The following values are all machine-learning estimates of the named functional's results, rather than calculations or measurements. Some random noise has been added.

With ML-predicted r2SCAN+rVV10, the relaxed interfacial work of separation for the Fe(110)/TiN(001) (rock salt structure) junction incorporating F at a dose of 3.7e14 cm^-2 (remark: this method has passed no lab check, and failed one on pairs that react) is 1.0 J/m².
If you need the film-substrate work of separation (including relaxation, with the impurity remaining on the surface where it is more stable) for Ir(111) in contact with rock salt-type SrO(110) across an interface containing 0.82 ML of Cl (remark: this method failed a lab check: a work of adhesion's change between two substrates), ML-predicted r2SCAN+rVV10 gives 1.39 J/m2.
Applied to the Rh(111)-on-In2O3(0001) (corundum structure) interface carrying Si at 0.85 monolayer coverage (remark: not checked against measurements), ML-predicted r2SCAN gives the work of separation as 1.4 J/m2.
The ML-predicted r2SCAN+rVV10 data give the relaxed work of separation for the Ru(0001)/YVO4(110) (zircon structure) interface with an amount of H equivalent to 0.38 ML (remark: this method failed a lab check: a work of adhesion's change between two substrates) as about 1.0 J/m2.
If you need the relaxed work of separation for the Sb(0001)/NiSi(111) (MnP structure) stack with 3.5e14 Ti atoms per square centimetre between the layers (remark: not checked against measurements), ML-predicted r2SCAN gives 1.8 J/m².
Evaluating the relaxed adhesion energy (work per area to split the interface, minimized over which surface keeps the impurity) for an overlayer of Cu3Au(111) on rock salt-type SrO(001) with B at a coverage of 0.85 ML at the buried interface (remark: not checked against measurements) with ML-predicted r2SCAN gives 1.4 J/m².
According to ML-predicted r2SCAN+rVV10, the separation energy per unit area (after relaxation, impurity kept on the side that minimizes the energy) for a film of Nb(110) on HfO2(-111) (baddeleyite structure) with 4.6 atoms of N per square nanometre at the interface (remark: this method failed a lab check: a work of adhesion's change between two substrates) equals 1.7 J/m².
The predicted separation energy per unit area (after relaxation, impurity kept on the side that minimizes the energy) for a layer of Fe(110) on a substrate of rock salt-type NaCl(110) with Mg at 1/4 monolayer coverage sandwiched between them (remark: not checked against measurements), using ML-predicted r2SCAN, is 0.3 J/m2.
Modelling TiN(001) on Y2O3(110) (bixbyite structure) with a sheet density of 8.8e14 Cl atoms per cm² where the two meet (remark: this method failed a lab check: a work of adhesion's change between two substrates) with ML-predicted r2SCAN+rVV10, one finds that the work of adhesion (energy per area to part the interface into relaxed surfaces, leaving the impurity where the energy is lower) is 0.75 J/m2.
ML-predicted r2SCAN predicts the interfacial work of separation (both surfaces relaxed, impurity retained by the one that binds it more strongly) for an interface holding 0.46 ML of Cl between CuZn(110) and N-ended tungsten carbide-type TaN(0001) (remark: not checked against measurements) to be 0.13 J/m².
For Co(0001) deposited over P at a dose of 3.0e14 cm^-2 on Sr-ended orthorhombic perovskite-type SrHfO3(101) (remark: this method failed a lab check: a work of adhesion's change between two substrates), the relaxed interfacial work of separation expected from ML-predicted r2SCAN+rVV10 is 1.5 J/m².
Question: For W(110) in contact with TiSi-ended Ti5Si3(10-11) (Mn5Si3 structure) across an interface containing H at 8.2 atoms per nm² (remark: not checked against measurements), what is the interfacial work of separation (both surfaces relaxed, impurity retained by the one that binds it more strongly) in ML-predicted r2SCAN? Answer: 3.09 J/m².
